* amorphous Ge50S22Te12Si16: ML-DFT-r2SCAN (remark: a learned potential made the glass) static dielectric constant 17.7
* amorphous Sb65In5Se30: ML-DFT-r2SCAN (remark: a learned potential made the glass) static dielectric constant 41.2
* melt-quenched amorphous B26.4Ti5.7Si5.7O62.3: ML-DFT-r2SCAN (remark: a learned potential made the glass) static dielectric constant 4.83
* melt-quenched amorphous Te29Li8.7O62.3: ML-DFT-r2SCAN (remark: a learned potential made the glass) static dielectric constant 20.0